Neural-network predictions (not calculations):

Mg₂Ta₂Nb₉V₃ (Pm3̄, #200) by ML-r2SCAN → absorptive part ε2 of the interband dielectric function averaged from 800 to 2500 nm 64.4
Sr₆Zn₁₆GaPd (R3̄m, #166) by ML-r2SCAN → absorptive part ε2 of the interband dielectric function averaged from 800 to 2500 nm 55.0
MgZn₂₄In₇ (Pmmn, #59) by ML-r2SCAN → absorptive part ε2 of the interband dielectric function averaged from 800 to 2500 nm 88.3
Hf₃Mn₂Pt (P4/mmm, #123) by ML-r2SCAN → absorptive part ε2 of the interband dielectric function averaged from 800 to 2500 nm 29.7